Estimates, from a fitted model

For each compound: ML-estimated band gap [electron-volts]; ML-estimated hardness H [GPa]; ML-estimated formation energy [eV per atom]; ML-estimated high-frequency relative permittivity
CsSr2Cl5, 7.45, 0.52, -2.72, 2.6
HfTaN3, 1.70, 17, -1.47, 10
SiO1.92S0.08, 7.71, 10, -3.07, 2.3
Gd2Ti2Cl2O5, 1.63, 5.8, -3.30, 4.0
EuHgGeS4, 2.35, 1.9, -1.04, 5.8
Bi0.5Sb1.5Se3, 0.93, 0.8, -0.26, 17
HgH5CI3N2, 2.34, 0.8, -0.20, 4.0
CaCl0.1I1.9, 5.88, 0.59, -1.90, 3.6